## SrRuN (space group P42/mmc)
ML-PBEsol results
formation energy from the elements: -0.47 eV atom⁻¹

## CaAlOP (space group Pca21)
ML-r²SCAN results
directionally averaged lattice thermal conductivity κl at 300 K for a monoisotopic composition (Peierls–Boltzmann equation, r2SCAN): 6.3 W/(m K)

## Ni3S2 (01-12) on an In6WO12 (11-20) substrate
ML-r2SCAN+rVV10 with HSE06 band edges results
remark: this method failed a lab check
ΦBn: 0.83 eV

## As2N (space group P4/nmm), (103) surface
an ML model of the study of adsorption in HSE06 (starting from r2SCAN's structures) results
H adsorption energy (HSE06): -0.33 eV

## single-layer Bi2Se3 on a Pd (100) electrode
ML-r2SCAN+rVV10 results
ideal work of separation (unrelaxed): 2.35 J m-2

## KInSe2 (space group R-3m), (0001) surface
ML-r2SCAN+rVV10 results
ionization potential: 2.12 eV

## ErSi on top of SiGe (001)
ML-r²SCAN results
γ_int: 0.86 J m-2

## Zr2Pd2Sn (space group I4mm)
ML-r²SCAN results
predicted bandgap: 0.00 eV

## amorphous Ge21P33Te24S22
ML-r2SCAN+rVV10 results
remark: a learned potential made the glass
Young's modulus of elasticity: 24.6 GPa

## NiF2 (110) with a Nd2O2Se (0001) overlayer
ML-r2SCAN+rVV10 with HSE06 band edges results
remark: 4f levels left out
valence band offset of Nd2O2Se with respect to NiF2: 2.96 eV

## K5AgP2 (space group P63/mmc), K migration by the vacancy mechanism, path: the easiest
ML-r2SCAN+rVV10 on a learned potential's paths results
migration energy ΔEm: 0.24 eV

## Sn2RuI6 (space group P-31m), (0001) surface
ML-r²SCAN results
ionization potential: 5.27 eV

## YZnRhSn (space group P-3m1)
ML-HSE06 results
predicted bandgap: 0.00 eV

## amorphous La76Ti24 oxide
ML-r2SCAN+rVV10 results
remark: a learned potential made the glass
formation energy E_f: -3.66 eV atom⁻¹

## Ge0.78125Si0.21875–Sn0.0625Si0.9375 heterointerface, strained to GaAs (110)
ML-HSE06 + spin-orbit coupling results
remark: this method failed a lab check
valence band offset of Si0.21875Ge0.78125 with respect to Si0.9375Sn0.0625: 0.35 eV

## CaPd(IO3)4 (space group P1)
ML-r²SCAN results
total (electronic + ionic) dielectric constant: 9.4